ML estimates for possibly hypothetical materials.

crystal & symmetry & system & functional & remark & result \\
\hline
Amm2 KNbO3(100) on Fm-3m MgO(100) & - & - & ML-r2SCAN+rVV10 & this method failed a lab check & interface separation energy 0.5 J/m2 \\
(001)-oriented PdCu$_{2}$Zn$_{5}$ surface & I4/mmm & - & an ML model of the study of adsorption in HSE06 (starting from r2SCAN's structures) & - & ΔE_N* (HSE06) 1.1 eV \\
Mg$_{2}$Ir$_{5}$SnB$_{2}$ & P4/mbm & - & ML-r²SCAN & - & incompressibility 226 GPa \\
C$_{4}$H$_{11}$Br$_{2}$N & Pnma & - & ML-r2SCAN+rVV10 & - & incompressibility 12 GPa \\
Mg$_{3}$WN$_{4}$ & Pmn2$_{1}$ & - & ML-HSE & - & high-frequency dielectric constant ε$_{∞}$ 4.5 \\
Ga$_{2}$O$_{3}$–SnO$_{2}$–SiO$_{2}$ glass (33.3 mol% Ga$_{2}$O$_{3}$, 38.7 mol% SnO$_{2}$, 28 mol% SiO$_{2}$) & - & - & ML-r2SCAN+rVV10 & a learned potential made the glass & formation energy per atom -2.1 eV atom⁻¹ \\
ErSb on InAlP2(110) & - & - & ML-r²SCAN & - & interfacial energy 0.2 J/m2 \\
P$_{3}$N$_{5}$ & C2/c & nitrogen interstitial & ML-HSE & further charges may be stable & E(+/0) - E$_{VBM}$ 1.8 eV \\
P63mc InN(11-20) on P63mc CdSe(11-20) & - & - & ML-r2SCAN+rVV10 with HSE06 band edges & - & barrier height for holes going from the film to the substrate -0.2 eV \\
B$_{2}$O$_{3}$–Al$_{2}$O$_{3}$–ZrO$_{2}$ glass (76.6 mol% B$_{2}$O$_{3}$, 10.3 mol% Al$_{2}$O$_{3}$, 13.1 mol% ZrO$_{2}$) & - & - & ML-r²SCAN & a learned potential made the glass & DC dielectric constant 4.5 \\
(101)-oriented BaMgNiF$_{7}$ surface & P2$_{1}$/c & from the bulk band edges & ML-r2SCAN+U & - & VBM depth below vacuum 8.5 eV \\
NiTcO$_{3}$ & R3c & - & ML-r2SCAN+U & - & incompressibility 219 GPa \\
P42/nmc ZrO2(001) on Fm-3m PbS(110) & - & - & ML-r2SCAN+rVV10 & this method failed a lab check & interface separation energy 0.6 J/m2 \\
Sr$_{2}$Pt$_{4}$In$_{3}$ & Cmce & - & ML-r²SCAN & - & unscreened plasma frequency 3.5 eV \\
(103)-oriented RhZnAl$_{2}$ surface & P4/mmm & - & ML-r²SCAN & - & work function φ 4.5 eV \\
Zn0.625Mg0.375S0.9375Te0.0625/Ge on GaAs(001) & - & - & ML-HSE06+SOC & this method failed a lab check & barrier height for electrons going from the first layer to the second layer -0.2 eV \\
Si$_{8}$As$_{18}$Sb$_{16}$Se$_{58}$ glass (at.%) & - & - & ML-HSE & a learned potential made the glass & predicted bandgap without tail states 2.2 eV \\
ML PtS$_{2}$/Mg(0001) interface & - & - & ML-r2SCAN+rVV10 with HSE06 band edges & this method failed a lab check & n-type barrier height 1.2 eV \\
Ta$_{2}$O$_{5}$–MgO glass (46 mol% Ta$_{2}$O$_{5}$, 54 mol% MgO) & - & - & ML-r2SCAN with HSE06's shift & a learned potential made the glass; this method failed a lab check & predicted E$_{g}$ (Tauc) 4.9 eV \\
AgScSnS$_{4}$ & Imma & magnesium atom occupying a scandium lattice site & ML-HSE & further charges may be stable & acceptor ionization energy (0/-) 0.1 eV \\
AlAs0.4375Sb0.5625/Al0.6875Ga0.3125Sb on InP(001) & - & - & ML-HSE06+SOC & this method failed a lab check & barrier height for electrons going from the first layer to the second layer 0.0 eV \\
Si$_{0.21875}$Ge$_{0.6875}$Sn$_{0.09375}$/Hg$_{0.0625}$Zn$_{0.5}$Cd$_{0.4375}$S heterostructure, coherently strained to (001)-oriented Al$_{0.6875}$Ga$_{0.3125}$As & - & - & ML-HSE06+SOC & this method failed a lab check & barrier height for holes going from the first layer to the second layer 1.9 eV \\
Zr$_{5}$GaSb$_{3}$ & P6$_{3}$/mcm & Ga and Sb on each other's sites, charge: 0 & ML-r²SCAN & - & antisite pair formation energy (nearby sites) 1.2 eV \\
Ta$_{2}$Ni/GaN(0001) metal-semiconductor junction & - & - & ML-r²SCAN & - & interfacial energy 0.8 J/m2 \\